# Properties predicted by machine learning for materials that may not exist

We ran ML-r2SCAN+rVV10 on C10H8O6Zn [C2/c] and found that its E_coh is 5.14 eV per atom.

When RbCdInBi2 [P21/m] is calculated with ML-r2SCAN+rVV10, the E_coh is 2.25 eV per atom.

When dicobalt germanide [Amm2] is calculated with ML-DFT-r2SCAN, the E_coh is 4.41 eV per atom.

When Zr3Ni2FeMo3 [P-62m] is calculated with ML-DFT-r2SCAN, the E_coh is 5.45 eV per atom.

We ran ML-DFT-r2SCAN on NbV2Pt6 [P6/mmm] and found that its E_coh is 6.16 eV per atom.

When Lu5TiSn3W6O9 [I422] is calculated with ML-DFT-r2SCAN, the E_coh is 6.60 eV per atom.

We ran ML-DFT-r2SCAN on Pd7In8 [Pm-3m] and found that its E_coh is 3.75 eV per atom.

We ran ML-DFT-r2SCAN on InNiAlN [P4/nmm] and found that its E_coh is 4.37 eV per atom.

We ran ML-DFT-r2SCAN on Ni7Si2Sb [I4/mmm] and found that its E_coh is 4.77 eV per atom.

We ran ML-DFT-r2SCAN on AgEuTiO4 [Cmcm] and found that its E_coh is 5.62 eV per atom.

We ran ML-DFT-r2SCAN on BaSc2Si2O8 [R-3] and found that its E_coh is 6.65 eV per atom.

When SrSc4Ni6Ir2Rh5 [P-1] is calculated with ML-DFT-r2SCAN, the E_coh is 5.35 eV per atom.